The numbers that follow are not calculations or measurements: all are machine-learned estimates of what the specified method would give. Some random noise has been added.

If estimated HSE06 is used for Pd substituting for Si immediately neighbouring one Cu atom in an interstitial position in SiGe, the resulting pair dissociation energy (energy needed to split the neutral pair into isolated neutral defects) is 1.71 eV.
Modelling a complex of one vacancy and two Zn on adjoining lattice sites in Ge (Fd-3m) with interstitial O attached (remark: all defects neutral) with estimated HSE06, one finds that the binding energy of the added interstitial is about 1.96 eV.
The estimated HSE06 number for the neutral binding energy (referenced to the two isolated neutral defects, positive if pairing is favoured) of Si with interstitial Mo sitting right next to one Cu atom in place of a host Si atom is 2.6 eV.
The short answer is that the estimated HSE06 binding energy (energy released when two neutral defects form a neutral pair) for the Ag_i defect directly beside the Ta_Ge substitutional defect in SiGe is about 1.2 eV.
When the nearest-neighbour configuration of the Ca_Si substitutional defect and one Br atom in place of a host Ge atom in SiGe (remark: all defects neutral) is treated with estimated HSE06, the binding energy is about 3.5 eV.
With the estimated HSE06 functional, the full dissociation energy (cost of separating the cluster into a vacancy and individual dopants, all neutral) for the C2PV cluster in germanium works out to 1.6 eV.
Method: estimated HSE06; property: defect-defect binding energy; structure: the 1NN complex of a single Ru atom replacing Ge with an extra Sc atom between lattice sites in SiGe, ordered as zinc blende (the real alloy is random) (remark: all defects neutral); value: 1.9 eV.
For the Al_i defect held at the B3V complex in Ge (Fd-3m) (remark: all defects neutral), the stepwise interstitial binding energy at the estimated HSE06 level of theory is 5.5 eV.
For germanium with the Si_Ge substitutional defect sitting right next to vanadium on the Ge sublattice, the estimated HSE06 binding energy (drop in energy from two distant neutral defects to one neutral pair) is about 0.0 eV.
